Calculated results with some random noise added

Compound & Space group & Case & Functional & Remark & Result \\
\hline
rutile SnO2 & - & In in place of one Sn atom paired with In at a Sn site & approximate HSE06 & - & depth of the -1/-2 level below the CBM 1.83 eV \\
anatase TiO2 & - & 1NN complex of Mg substituting for Ti with Y on the Ti sublattice & approximate HSE06 & the host may rearrange around Mg_Ti–Y_Ti(0) & pair binding energy (Mg_Ti(0) + Y_Ti(0) → Mg_Ti–Y_Ti(0)) 0.87 eV \\
β-Ga2O3 & - & Ti atom occupying a Ga site next to Zn replacing a Ga atom & approximate HSE06 & - & transition level above valence band (+1/0) 0.37 eV \\
silicon & - & vacancy of Si next to a vacancy of Si & approximate HSE06 & - & binding energy (positive if they attract) (v_Si(-1) + v_Si(-1) → v_Si–v_Si(-2)) 2.06 eV \\
ferroelectric orthorhombic HfO2 & - & C_O-F_O complex & approximate HSE06 & the host may rearrange around C_O–F_O(+7); C_O–F_O(+7) may not be converged; the host may rearrange around C_O–F_O(+5); C_O–F_O(+5) may not be converged & +7/+5 level below the conduction band minimum 4.3 eV \\
rhombohedral LaAlO3 & - & N_O-H_i complex & approximate HSE06 & - & energy gain upon N_O(-1) + H_i(+1) → N_O–H_i(0) 1.89 eV \\
SiC & P63mc & Al_Si-V_Si pair in charge state -1, 4H, unpaired electrons: 2 & approximate r2SCAN & - & hopping barrier for long-range diffusion (within the (0 0 1) plane) 4.86 eV \\
α-Al2O3 & - & interstitially diffusing Ga in the +1 charge state & approximate HSE06 & - & activation energy for migration (in all three dimensions) 1.53 eV \\